# Estimates from a network trained on simulations for real and hypothetical materials

At the ML-r2SCAN meta-GGA level, Al3Cu on amorphous ZrO2 (remark: a learned potential made the glass) shows a unrelaxed work of separation of 1.96 J/m².
At the ML-r2SCAN meta-GGA level, a crystalline Ni3Al gate on amorphous ZrO2 (remark: a learned potential made the glass) shows a unrelaxed work of separation of 1.83 J/m².